Surrogate-model predictions

Calculations on rhombohedral RbHoSe2(10-14) with a hexagonal TaB2(10-12) overlayer with ML-estimated r²SCAN+rVV10 (remark: this method failed a lab check: work of separation) yield a work of separation (WoS) of 1.27 J/m^2.

Calculations on Ga(010)/MoSi2(110) with ML-estimated r²SCAN+rVV10 (remark: this method has passed no lab check, and failed one on pairs that react) yield an interfacial cleavage energy of 2.31 J/m^2.

With ML-estimated r²SCAN+rVV10, we obtain for Fm-3m SrSe(100) on Pna21 CdP2(010) a work of separation (WoS) of 0.47 J/m^2.

Calculations on Fm-3m NbN(100) on I41md NbAs(001) with ML-estimated r²SCAN+rVV10 yield a work of separation (WoS) of 3.06 J/m^2.

With ML-estimated r²SCAN+rVV10, we obtain for cubic Th(111) with an orthorhombic V2C(111) overlayer a work of separation (WoS) of 3.19 J/m^2.

Calculations on orthorhombic Ta3N5(110) with a tetragonal BaTiO3(110) overlayer with ML-estimated r²SCAN+rVV10 yield a work of separation (WoS) of 1.56 J/m^2.

With ML-estimated r²SCAN+rVV10, we obtain for cubic HgF2(111) with a cubic CaF2(111) overlayer a work of separation (WoS) of 1.18 J/m^2.

Calculations on orthorhombic ScSi(010) with a cubic ZrW2(100) overlayer with ML-estimated r²SCAN+rVV10 yield a work of separation (WoS) of 3.78 J/m^2.

With ML-estimated r²SCAN+rVV10, we obtain for orthorhombic Zn2SnO4(100) [spinel (110)] with an orthorhombic ScSi(111) overlayer (remark: this method failed a lab check: work of separation) a work of separation (WoS) of 2.43 J/m^2.

Calculations on cubic HgPo(110) with a hexagonal ScTe(10-10) overlayer with ML-estimated r²SCAN+rVV10 yield a work of separation (WoS) of 0.87 J/m^2.

With ML-estimated r²SCAN+rVV10, we obtain for cubic Mo3Ge(100) with a cubic Ag(111) overlayer a work of separation (WoS) of 2.47 J/m^2.

With ML-estimated r²SCAN+rVV10, we obtain for P-3m1 SrMg2Sb2(0001) on P3121 AlPO4(0001) a work of separation (WoS) of 1.62 J/m^2.

Calculations on triclinic HfZrO4(001) [baddeleyite (001)] with a cubic TlCl(100) overlayer with ML-estimated r²SCAN+rVV10 yield a work of separation (WoS) of 0.35 J/m^2.

With ML-estimated r²SCAN+rVV10, we obtain for cubic KMgF3(110) with an orthorhombic ZnSiN2(010) overlayer a work of separation (WoS) of 0.82 J/m^2.

With ML-estimated r²SCAN+rVV10, we obtain for tetragonal AgInSe2(110) with a trigonal TiSe2(0001) overlayer (remark: this method failed a lab check: work of separation) a work of separation (WoS) of 0.23 J/m^2.

With ML-estimated r²SCAN+rVV10, we obtain for orthorhombic YScO3(001) with a rhombohedral NaInS2(10-14) overlayer a work of separation (WoS) of 0.93 J/m^2.

With ML-estimated r²SCAN+rVV10, we obtain for cubic Al(110) with a hexagonal YbSi2(10-11) overlayer a work of separation (WoS) of 1.46 J/m^2.

Calculations on cubic Mo3Al2C(100) with a hexagonal AlB2(10-12) overlayer with ML-estimated r²SCAN+rVV10 yield a work of separation (WoS) of 3.41 J/m^2.

Calculations on tetragonal InGaAs2(112) [zincblende (110)] with a cubic Na(100) overlayer with ML-estimated r²SCAN+rVV10 (remark: this method failed a lab check: work of separation) yield a work of separation (WoS) of 1.01 J/m^2.

Calculations on P-62m Pt2Ge(10-11) on Fd-3m YNi2(110) with ML-estimated r²SCAN+rVV10 yield a work of separation (WoS) of 3.9 J/m^2.

Calculations on tetragonal Gd2BiO2(001) with a cubic YRh2(111) overlayer with ML-estimated r²SCAN+rVV10 yield a work of separation (WoS) of 2.81 J/m^2.

Calculations on cubic ZnSe(110) with a tetragonal Ga2AsP(112) [zincblende (110)] overlayer with ML-estimated r²SCAN+rVV10 yield a work of separation (WoS) of 1.44 J/m^2.

With ML-estimated r²SCAN+rVV10, we obtain for tetragonal SnF4(001) with a cubic Co2FeAl(110) overlayer (remark: this method failed a lab check: work of separation) a work of separation (WoS) of 0.65 J/m^2.

With ML-estimated r²SCAN+rVV10, we obtain for orthorhombic TiGe2(001) with a rhombohedral Bi(0001) overlayer a work of separation (WoS) of 0.75 J/m^2.

Calculations on cubic VIr3(111) with a hexagonal Hf(0001) overlayer with ML-estimated r²SCAN+rVV10 yield a work of separation (WoS) of 5.65 J/m^2.

Calculations on cubic C(110) with a cubic ScPd3(110) overlayer with ML-estimated r²SCAN+rVV10 (remark: this method failed a lab check: work of separation) yield a work of separation (WoS) of 3.38 J/m^2.

Calculations on La(001)/Ti2N(101) with ML-estimated r²SCAN+rVV10 (remark: this method has passed no lab check, and failed one on pairs that react) yield an interfacial cleavage energy of 2.45 J/m^2.

Calculations on Fd-3m NdPt2(111) on P63/m LaBr3(10-10) with ML-estimated r²SCAN+rVV10 (remark: this method failed a lab check: work of separation) yield a work of separation (WoS) of 0.87 J/m^2.

With ML-estimated r²SCAN+rVV10, we obtain for rhombohedral GeTe(11-20) with a tetragonal Sn(100) overlayer (remark: this method failed a lab check: work of separation) a work of separation (WoS) of 0.69 J/m^2.

With ML-estimated r²SCAN+rVV10, we obtain for Fm-3m LaBi(100) on I41md NbP(103) a work of separation (WoS) of 1.28 J/m^2.

Calculations on P4/nmm InBi(001) on Cmcm ScSi(001) with ML-estimated r²SCAN+rVV10 yield a work of separation (WoS) of 0.82 J/m^2.

Calculations on hexagonal Ti3Al(0001) with an orthorhombic V2B3(010) overlayer with ML-estimated r²SCAN+rVV10 yield a work of separation (WoS) of 4.79 J/m^2.